Machine-learning estimates, not calculations

## film of cubic PdCu<sub>3</sub>(100) on tetragonal TiAlN<sub>2</sub>(001) [rock salt (100)]
ML-predicted r2SCAN+rVV10 results
ideal work of separation: 2.61 J m⁻²

## film of cubic Fe<sub>4</sub>N(110) on orthorhombic LaFeO<sub>3</sub>(100)
ML-predicted r2SCAN+rVV10 results
remark: this method failed a lab check: work of separation
ideal work of separation: 2.16 J m⁻²

## film of α-SeO<sub>2</sub>(100) on orthorhombic SrCaGe(001)
ML-predicted r2SCAN+rVV10 results
ideal work of separation: 2.83 J m⁻²

## film of hexagonal Hf<sub>5</sub>Al<sub>3</sub>N(10-10) on cubic Rb<sub>2</sub>S(110)
ML-predicted r2SCAN+rVV10 results
remark: this method failed a lab check: work of separation
ideal work of separation: 0.93 J m⁻²

## film of cubic HoTl(110) on cubic LaRh<sub>2</sub>(110)
ML-predicted r2SCAN+rVV10 results
ideal work of separation: 3.14 J m⁻²

## P63/mmc Zn(0001) on Pm-3n Mo3Ga(110)
ML-predicted r2SCAN+rVV10 results
ideal work of separation: 3.98 J m⁻²

## film of cubic TaN(100) on hexagonal Dy(0001)
ML-predicted r2SCAN+rVV10 results
ideal work of separation: 2.84 J m⁻²

## film of L12 VRh<sub>3</sub>(100) on orthorhombic MoO<sub>3</sub>(100)
ML-predicted r2SCAN+rVV10 results
remark: this method failed a lab check: work of separation
ideal work of separation: 2.33 J m⁻²

## I41md NbP(103) on Fm-3m Au(110)
ML-predicted r2SCAN+rVV10 results
ideal work of separation: 2.01 J m⁻²

## film of monoclinic Cu<sub>2</sub>GeSe<sub>3</sub>(010) on orthorhombic InOF(100)
ML-predicted r2SCAN+rVV10 results
ideal work of separation: 0.83 J m⁻²

## film of hexagonal WN(0001) on orthorhombic Ru<sub>4</sub>Si<sub>3</sub>(010)
ML-predicted r2SCAN+rVV10 results
ideal work of separation: 5.38 J m⁻²

## I4/mmm TiGa3(112) on Pcca BiGaO3(001)
ML-predicted r2SCAN+rVV10 results
remark: this method failed a lab check: work of separation
ideal work of separation: 1.45 J m⁻²

## film of hexagonal Ru(0001) on cubic HoTl(111)
ML-predicted r2SCAN+rVV10 results
ideal work of separation: 3.12 J m⁻²

## film of orthorhombic BaPd(111) on cubic ThN(100)
ML-predicted r2SCAN+rVV10 results
ideal work of separation: 1.28 J m⁻²

## film of orthorhombic Si<sub>2</sub>CN<sub>4</sub>(100) on half-Heusler TaRuSb(110)
ML-predicted r2SCAN+rVV10 results
ideal work of separation: 1.68 J m⁻²

## film of perovskite LaRhO<sub>3</sub>(001) on tetragonal BaTiO<sub>3</sub>(110)
ML-predicted r2SCAN+rVV10 results
ideal work of separation: 2.91 J m⁻²

## Pm-3m ScPt3(100) on Fm-3m Ni(100)
ML-predicted r2SCAN+rVV10 results
ideal work of separation: 4.21 J m⁻²

## film of α-CdP<sub>2</sub>(100) on monoclinic Lu<sub>2</sub>WO<sub>6</sub>(101)
ML-predicted r2SCAN+rVV10 results
ideal work of separation: 0.82 J m⁻²

## film of hexagonal Sc<sub>5</sub>Ge<sub>3</sub>(10-10) on orthorhombic YSi(001)
ML-predicted r2SCAN+rVV10 results
ideal work of separation: 2.12 J m⁻²

## film of cubic Mo<sub>3</sub>Ge(110) on pyrochlore Bi<sub>2</sub>Ru<sub>2</sub>O<sub>7</sub>(110)
ML-predicted r2SCAN+rVV10 results
ideal work of separation: 3.9 J m⁻²

## film of B2 VTc(100) on wurtz-stannite AgCd<sub>2</sub>GaS<sub>4</sub>(100)
ML-predicted r2SCAN+rVV10 results
remark: this method failed a lab check: work of separation
ideal work of separation: 2.89 J m⁻²

## film of cubic PrB<sub>6</sub>(111) on TaN(10-11) [P-6m2]
ML-predicted r2SCAN+rVV10 results
ideal work of separation: 3.06 J m⁻²

## film of cubic NbC(100) on tetragonal TaTe<sub>4</sub>(110)
ML-predicted r2SCAN+rVV10 results
ideal work of separation: 0.54 J m⁻²

## film of monoclinic SrNb<sub>2</sub>O<sub>6</sub>(011) on orthorhombic RbO(011)
ML-predicted r2SCAN+rVV10 results
ideal work of separation: 0.74 J m⁻²